Surrogate-model predictions for real and hypothetical materials (not first-principles results):

ML-r2SCAN meta-GGA run on Zr6PdTc2 in P-62m finished: longitudinal sound speed = 4.8 km/s
ML-r2SCAN+rVV10 run on SrAu2SnBi in I-4m2 finished: sunlight absorbed by an opaque piece = 37 %
ML-r2SCAN+rVV10 run on glassy B–Mg–Zn–O (31.2 at.% B, 5.9 at.% Mg, 5.1 at.% Zn and 57.8 at.% O) (remark: a learned potential made the glass) finished: mean coordination of the cations = 3.6
ML-r2SCAN+rVV10 run on AlF3 (01-12) deposited on LaSeF (0001) finished: interface dipole = 2.2 eV
ML-r2SCAN shifted to the HSE06 gap run on Ag8TeS6 in Pmn2_1, No. 31 finished: onset of direct absorption at 10 per μm = 2.1 eV
ML-r2SCAN+rVV10 run on C23H16S in P-1 finished: estimated least direct gap = 2.3 eV
ML-r2SCAN meta-GGA run on Zr5Sc5Si6C2 in Amm2, No. 38 finished: lowest plasma frequency = 2.0 eV
ML-r2SCAN+rVV10 run on glassy GeSiTeS (atomic ratio Ge:Si:Te:S = 17:38:10:35) (remark: a learned potential made the glass) finished: mean bond length = 2.33 Å
ML-r2SCAN + SOC run on ordered Cs1.5Li0.5CeS3 in C2/m, No. 12 finished: conduction spin splitting coefficient α = 0.000 eV Å
ML-r2SCAN meta-GGA run on ordered MgTaAl0.25In0.75 in I4mm, No. 107 finished: Young's modulus = 130 GPa
ML-r2SCAN meta-GGA run on KLiS in Pnma, No. 62, absolute temperature 300 K finished: lattice thermal diffusivity = 1.3 mm²/s
ML-r2SCAN+rVV10 run on AuZn (110) deposited on CuGaSe2 (110) finished: interface dipole = 0.1 eV